Crystal, Space group, Theory, Result
monoclinic GaNi2Sc2, "C2/c, monoclinic", ML-r²SCAN, shear modulus G 40.6 GPa
monoclinic NiCa3Si3, "C2/m, monoclinic", ML-vdW-DF-cx, formation energy per atom -0.57 eV atom⁻¹